Machine-learning estimates, not calculations

Formula, Theory, Remark, Work of separation W_sep [J/m²]
Nb(110) bonded to LaAlO3(11−20), ML-estimated r2SCAN+rVV10, this method failed a lab check: a work of adhesion's change between two substrates, 1.96
P63/mmc Nb4AlC3(0001) on Pmmn Cu3Ge(100), ML-estimated r2SCAN+rVV10, -, 3.97